compound	symmetry	case	theory	remark	result
Pm-3m YbHg(110) contact to Pnma GaO2H(100)	-	-	ML-r2SCAN+rVV10 with HSE06 band edges	this method failed a lab check	Schottky barrier to the conduction band 0.41 eV
Ca2Si3Ge3Pd8	P-31m	-	ML-GGA-PBEsol	-	compression modulus 123 GPa
Pnma SrHfO3(010) on F-43m ZnS(111)A	-	-	ML-r2SCAN+rVV10 with HSE06 band edges	-	valence band discontinuity ΔEv (positive if higher in SrHfO3) -1.07 eV
AlSbSe4	Pbcn	(001) surface	an ML model of the study of adsorption in HSE06+D4 (starting from r2SCAN's structures)	-	energy of adsorption of oxygen from D4-corrected HSE06 1.99 eV